Estimated by a model fitted to DFT

## α-Pt2Si(112) on a cubic Fe(100) substrate
ML-estimated r²SCAN+rVV10 results
work of interfacial separation: 3.68 J/m²

## hexagonal CdSe(11-20) on a rhombohedral RbTmO2(10-14) substrate
ML-estimated r²SCAN+rVV10 results
work of interfacial separation: 0.59 J/m²

## orthorhombic AlO2H(100) on a loellingite FeAs2(101) substrate
ML-estimated r²SCAN+rVV10 results
work of interfacial separation: 0.36 J/m²

## tetragonal CoPt(100) on an orthorhombic Al2TiO5(011) substrate
ML-estimated r²SCAN+rVV10 results
remark: this method failed a lab check: work of separation
work of interfacial separation: 0.99 J/m²

## orthorhombic TlI(010) on a zircon-type ZrSiO4(110) substrate
ML-estimated r²SCAN+rVV10 results
work of interfacial separation: 0.4 J/m²

## hexagonal WC(10-10) on a tetragonal HfO2(001) substrate
ML-estimated r²SCAN+rVV10 results
remark: this method failed a lab check: work of separation
work of interfacial separation: 1.11 J/m²

## I41md TaAs(001) on Fm-3m Co2FeAl(111)
ML-estimated r²SCAN+rVV10 results
work of interfacial separation: 5.45 J/m²

## Cmcm ScSi(111) on I-4 Ni3P(110)
ML-estimated r²SCAN+rVV10 results
work of interfacial separation: 2.71 J/m²

## P42/mnm RuO2(101) on P-421m BaTe3(100)
ML-estimated r²SCAN+rVV10 results
remark: this method failed a lab check: work of separation
work of interfacial separation: 0.92 J/m²

## body-centered tetragonal In(110) on a scheelite CaWO4(101) substrate
ML-estimated r²SCAN+rVV10 results
remark: this method failed a lab check: work of separation
work of interfacial separation: 0.42 J/m²

## Os(0001) on MgAl2O4(001) (spinel structure)
ML-estimated r²SCAN+rVV10 results
remark: this method failed a lab check: a work of adhesion's change between two substrates
work of separation (WoS): 0.9 J/m²

## fluorite-type NiSi2(111) on a hexagonal CuS(0001) substrate
ML-estimated r²SCAN+rVV10 results
work of interfacial separation: 2.08 J/m²

## PbFCl-type BaHCl(001) on a hexagonal BeO(10-10) substrate
ML-estimated r²SCAN+rVV10 results
work of interfacial separation: 0.81 J/m²

## monoclinic Nb2Se(001) on a rhombohedral RbPrSe2(10-11) substrate
ML-estimated r²SCAN+rVV10 results
remark: this method failed a lab check: work of separation
work of interfacial separation: 0.46 J/m²

## Ir(001) deposited on N-terminated Ta2N(11−21)
ML-estimated r²SCAN+rVV10 results
remark: this method has passed no lab check, and failed one on pairs that react
work of separation (WoS): 3.89 J/m²

## P-6m2 TaN(10-11) on P6/mmm SrAg5(0001)
ML-estimated r²SCAN+rVV10 results
work of interfacial separation: 2.68 J/m²

## Be(0001) on Ta2B(101) (CuAl2 structure)
ML-estimated r²SCAN+rVV10 results
remark: this method has passed no lab check, and failed one on pairs that react
work of separation (WoS): 3.96 J/m²

## cubic CuBr(110) on a tetragonal BaTe2(112) substrate
ML-estimated r²SCAN+rVV10 results
work of interfacial separation: 0.58 J/m²

## cubic YH2(111) on a cubic LaTe(100) substrate
ML-estimated r²SCAN+rVV10 results
work of interfacial separation: 0.94 J/m²

## Cu3Au(111) deposited on B-terminated Mo2B(001)
ML-estimated r²SCAN+rVV10 results
remark: this method has passed no lab check, and failed one on pairs that react
work of separation (WoS): 3.23 J/m²

## tetragonal CoPt(100) on a monoclinic Ni3Sn4(100) substrate
ML-estimated r²SCAN+rVV10 results
work of interfacial separation: 3.6 J/m²

## monoclinic TiS3(001) on a β-SiB3(010) substrate
ML-estimated r²SCAN+rVV10 results
work of interfacial separation: 2.54 J/m²

## hexagonal Ti(10-11) on a L10 NbIr(110) substrate
ML-estimated r²SCAN+rVV10 results
work of interfacial separation: 5.43 J/m²

## hexagonal Ti(0001) on a β-ZrMo2O8(20-1) substrate
ML-estimated r²SCAN+rVV10 results
remark: this method failed a lab check: work of separation
work of interfacial separation: 4.89 J/m²

## cubic CaF2(110) on a cubic Rb2Se(110) substrate
ML-estimated r²SCAN+rVV10 results
work of interfacial separation: 0.67 J/m²

## P63mc GaN(11-20) on Pm-3m TlCl(100)
ML-estimated r²SCAN+rVV10 results
work of interfacial separation: 0.47 J/m²

## cubic InP(111)A on a cubic ZnSe(111)B substrate
ML-estimated r²SCAN+rVV10 results
work of interfacial separation: 1.76 J/m²

## hexagonal Ru(10-11) on an α-Th(111) substrate
ML-estimated r²SCAN+rVV10 results
work of interfacial separation: 4.39 J/m²

## Re(0001) on TaSi2(10−11) (C40 structure)
ML-estimated r²SCAN+rVV10 results
remark: this method has passed no lab check, and failed one on pairs that react
work of separation (WoS): 4.16 J/m²

## hexagonal Be(10-10) on a cubic Xe(111) substrate
ML-estimated r²SCAN+rVV10 results
remark: this method failed a lab check: work of separation
work of interfacial separation: 0.2 J/m²

## rutile IrO2(100) on a chalcopyrite AgGaTe2(110) substrate
ML-estimated r²SCAN+rVV10 results
remark: this method failed a lab check: work of separation
work of interfacial separation: 1.45 J/m²

## cubic HfB12(110) on a hexagonal Zr(10-10) substrate
ML-estimated r²SCAN+rVV10 results
work of interfacial separation: 5.48 J/m²